# ML estimates for possibly hypothetical materials (not first-principles results)

formula  method  remark  electron injection barrier [eV]
Pt(111)/InP(100) interface  ML-r²SCAN+rVV10 with HSE06 band edges  this method failed a lab check  0.64
WN(0001)/SrV2O6(001) interface  ML-r²SCAN+rVV10 with HSE06 band edges  this method failed a lab check  0.63
Al(111)/SnTe(111) interface  ML-r²SCAN+rVV10 with HSE06 band edges  this method failed a lab check  0.30
Ti2AlC(0001)/Sc2Se3(001) interface  ML-r²SCAN+rVV10 with HSE06 band edges  this method failed a lab check  0.08
La2BiO2(101)/MgO(100) interface  ML-r²SCAN+rVV10 with HSE06 band edges  this method failed a lab check  3.02
V3Sn(111)/HfPdSn(110) interface  ML-r²SCAN+rVV10 with HSE06 band edges  this method failed a lab check  0.24
LaTe(100)/SnO2(100) interface  ML-r²SCAN+rVV10 with HSE06 band edges  this method failed a lab check  -0.64
Cu15Si4(100)/rhombohedral Ga2O3(0001) interface  ML-r²SCAN+rVV10 with HSE06 band edges  this method failed a lab check  1.27
Cu(110)/MnTe(0001) interface, fit 2  ML-r²SCAN+rVV10 with HSE06 band edges  this method failed a lab check  0.89
ZrS(001)/AgGaTe2(101) interface  ML-r²SCAN+rVV10 with HSE06 band edges  this method failed a lab check  0.32
YPt3(111)/CdTe(110) interface  ML-r²SCAN+rVV10 with HSE06 band edges  this method failed a lab check  0.16
Au(110)/Zn3Mo2O9(001) interface  ML-r²SCAN+rVV10 with HSE06 band edges  this method failed a lab check  1.80